Estimates from a network trained on simulations for possibly hypothetical materials (not simulated directly).

compound  symmetry  system  method  site-exchange energy for two neighboring atoms [eV]
La3SnO6  R-3  O and Sn on each other's sites, charge: 0  ML-r²SCAN  3.99
AlGa3PN3  P-43m  N and Ga on each other's sites, charge: 0  ML-r²SCAN  11.02
Y2AlSn2  C2/m, #12  Al–Sn antisite pair, charge: 0  ML-r²SCAN  0.41
CaC2O5  P-1, #2  Ca–C antisite pair, charge: 0  ML-r²SCAN  4.83
Rb2KNp2O7  I4/mmm, #139  Np–K antisite pair, charge: 0  ML-r²SCAN  4.02
Sb4PdSe3  I4/mmm, #139  Pd–Sb antisite pair, charge: 0  ML-r²SCAN  0.81
CdMg3Se4  P-4m2  Cd and Mg on each other's sites, charge: 0  ML-r2SCAN+rVV10  -0.04
In3Ge  P-4m2  Ge and In on each other's sites, charge: 0  ML-r²SCAN  0.25
Zn2Si2As3P  C2  As and Zn on each other's sites, charge: 0  ML-r²SCAN  2.52
MgCdS2  P-4m2, #115  Mg–Cd antisite pair, charge: 0  ML-r²SCAN  -0.04
HgTh2Pt  Cmcm  Hg and Th on each other's sites, charge: 0  ML-r²SCAN  1.92
MnCa2In2Pt7  R-3m, #166  In–Pt antisite pair, charge: 0  ML-r²SCAN  1.16